| Formula | Space group | Method | Mean linear thermal expansion at 300 K [ppm/K] |
|---|---|---|---|
| Y₁₂Mg₃Ge₆Bi₂C₂ | No. 127 | ML-r²SCAN | 11.3 |